According to ML-DFT (r2SCAN), a-SiO₂ with a Rh₃V overlayer (remark: a learned potential made the glass; this method failed a lab check) has an effective work function of 4.47 eV.
At the ML-DFT (r2SCAN) level, a-HfSiO₄ with a largely disordered Hf₃Pd overlayer (remark: a learned potential made the glass; this method failed a lab check) shows an effective work function of 3.88 eV.
According to ML-DFT (r2SCAN), crystalline Al3Pt on amorphous HfSiO4 with 2 O/nm² between them (remark: a learned potential made the glass; this method failed a lab check) has an effective work function of 3.99 eV.
According to ML-DFT (r2SCAN), a-ZrO₂ with an Al₃Mo overlayer (remark: a learned potential made the glass; this method failed a lab check) has an effective work function of 3.68 eV.
At the ML-DFT (r2SCAN) level, largely disordered MnHf on amorphous ZrO2 (remark: a learned potential made the glass; this method failed a lab check) shows an effective work function of 3.60 eV.
According to ML-DFT (r2SCAN), largely disordered Al3Pt on amorphous Al2O3 with 7 O/nm² between them (remark: a learned potential made the glass; this method failed a lab check) has an effective work function of 3.53 eV.
At the ML-DFT (r2SCAN) level, a-Al₂O₃ with a crystalline VTa overlayer (remark: a learned potential made the glass; this method failed a lab check) shows an effective work function of 3.94 eV.
At the ML-DFT (r2SCAN) level, a-HfO₂ with an In₃Pt overlayer, interfacial oxygen 7 nm⁻² (remark: a learned potential made the glass; this method failed a lab check) shows an effective work function of 4.99 eV.